Read every value below as a machine-learned estimate of what the stated method would give, not as a calculation or measurement. Some random noise has been added.

The segregation energy (negative when the best interface site is more stable than a site inside the semiconductor) for the Mo interstitial at the boundary between Si(001) and a film of NbNi3 (remark: an idealized interface), according to ML-estimated r2SCAN, is -2.45 eV.
If you need the segregation energy (minimum dopant energy over interface sites minus its energy within the semiconductor) for a single Sn atom replacing Si at the interface of Rh (fcc) on Si(111) (remark: an idealized interface), ML-estimated r2SCAN gives about -0.2 eV.
The ML-estimated r2SCAN value of the minimum segregation energy (interface minus semiconductor interior, at the most favourable site) for Nb at an interstitial site placed at the NiZn (relaxed from COD 1538139)-on-Si(001) interface (remark: an idealized interface) is -1.7 eV.
For reference, the ML-estimated r2SCAN segregation energy (energy change on moving the dopant from inside the semiconductor to its most stable interface site) for Be at a site normally held by Si placed at the amorphous Al2Hf2O7-on-Si(001) interface (remark: an idealized interface; a learned potential made the glass) is -1.41 eV.
Our ML-estimated r2SCAN estimate of the segregation energy per dopant atom for Ni2Ge on Ge(110) with one S atom in an interstitial position at the interface (remark: an idealized interface) is about -1.8 eV.
As for an extra Hf atom between lattice sites at the interface that Si(001) forms with Zr5Ge3 (Mn5Si3 type) (remark: an idealized interface), the interface segregation energy (lowest-energy interface site minus semiconductor bulk site) with ML-estimated r2SCAN comes out at about -3.7 eV.
Next is substitutional In placed at the NiSi2-on-Ge(111) interface (remark: an idealized interface), where ML-estimated r2SCAN puts the segregation energy (minimum dopant energy over interface sites minus its energy within the semiconductor) at -0.95 eV.
For substitutional Sb on the Si site at an interface site in the amorphous Y0.8Sr0.2O1.4/Si(001) stack (remark: an idealized interface; a learned potential made the glass), the interfacial segregation energy expected from ML-estimated r2SCAN is about -0.10 eV.
The entry for the Au interstitial at the interface of Si(111) with an overlayer of Rh2Sn (relaxed from COD 1522864) (remark: an idealized interface) records the ML-estimated r2SCAN segregation energy (minimum dopant energy over interface sites minus its energy within the semiconductor) as -2.6 eV.
[ML-estimated r2SCAN] The best-site segregation energy (interface minus semiconductor interior) for a substitutional As atom where amorphous Dy0.6Hf0.4O1.7 meets SiGe3(001) (remark: an idealized interface; a learned potential made the glass) is about -1.6 eV.
